The ML-estimated refraction index exhibited by Sr6Re2ON6 is 2.01.
The ML-estimated refraction index exhibited by Ag4Te0.94Ti0.06O4 is 2.37.
The ML-estimated refraction index exhibited by TiNaSN is 2.80.